Estimated by a model fitted to DFT

Task: estimate the surrogate r2SCAN+rVV10 result for GaAs (100) with a CoAl (100) overlayer (remark: this method failed a lab check: work of separation).
Answer: work of separation 3.79 J/m²

Task: estimate the surrogate r2SCAN+rVV10 result for Sr3SiO (001) with an InP (110) overlayer.
Answer: work of separation 1.43 J/m²

Task: estimate the surrogate r2SCAN+rVV10 result for CaF2 (110) with an Yb (110) overlayer (remark: this method failed a lab check: work of separation).
Answer: work of separation 1.23 J/m²

Task: estimate the surrogate r2SCAN+rVV10 result for NdS (100) with a Ba2Nb5O9 (001) overlayer.
Answer: work of separation 2.03 J/m²